Approximate values from a learned model (not calculations)

melt-quenched amorphous (TiO2)0.69(BaO)0.31 was studied in ML-r2SCAN+rVV10 (remark: a learned potential made the glass), where its mass density equals 4.5 g/cc.

Within ML-r2SCAN+rVV10, a-Ta43Pb41As16 (at.%) (remark: a learned potential made the glass) is found to have a mass density of 11.6 g/cc.

Within ML-r2SCAN+rVV10, amorphous Co44Ba27W15B14 oxide (remark: a learned potential made the glass) is found to have a mass density of 5.4 g/cc.

amorphous Ge34Ga55Te11 was studied in ML-r2SCAN+rVV10 (remark: a learned potential made the glass), where its mass density equals 5.4 g/cc.

Within ML-r2SCAN+rVV10, melt-quenched amorphous (GeO2)0.817(B2O3)0.101(P2O5)0.083 (remark: a learned potential made the glass) is found to have a mass density of 3.3 g/cc.

Within ML-r2SCAN+rVV10, amorphous B54Si39P7 oxide (remark: a learned potential made the glass) is found to have a mass density of 2.1 g/cc.

amorphous Hf44Ba29Si19Al8 oxide was studied in ML-r2SCAN+rVV10 (remark: a learned potential made the glass), where its mass density equals 6.2 g/cc.

amorphous Sn69Zn23Mg8 oxide was studied in ML-r2SCAN+rVV10 (remark: a learned potential made the glass), where its mass density equals 6.2 g/cc.

amorphous Hf56Si23Ti16Ba5 oxide was studied in ML-r2SCAN+rVV10 (remark: a learned potential made the glass), where its mass density equals 6.6 g/cc.

melt-quenched amorphous (SiO2)0.619(Bi2O3)0.29(TeO2)0.09 was studied in ML-r2SCAN+rVV10 (remark: a learned potential made the glass), where its mass density equals 5.7 g/cc.

Within ML-r2SCAN+rVV10, melt-quenched amorphous Ga2O3–In2O3–SnO2 (47.8 mol% Ga2O3, 26.1 mol% In2O3, 26.1 mol% SnO2) (remark: a learned potential made the glass) is found to have a mass density of 6.0 g/cc.

melt-quenched amorphous (In2O3)0.418(BaO)0.482(GeO2)0.099 was studied in ML-r2SCAN+rVV10 (remark: a learned potential made the glass), where its mass density equals 6.1 g/cc.